Approximate values from a learned model for known or invented materials (not calculations).

Crystal  Space group  System  Functional  Remark  Result
AgNbO$_{3}$/BiGa$_{x}$Sc$_{1-x}$O$_{3}$ (x = 0.25) heterojunction, coherently strained to (001)-oriented Ba$_{0.5}$Pb$_{0.5}$TiO$_{3}$  -  -  an ML model of a dielectric-dependent hybrid with spin–orbit coupling  this method failed a lab check  valence band offset ΔE$_{v}$ (positive if lower in the second layer) -0.08 eV
SrSiO3  Pm-3m  Si vacancy  ML-DFT-HSE06  further charges may be stable  (1+/0) donor level above the valence band 0.63 eV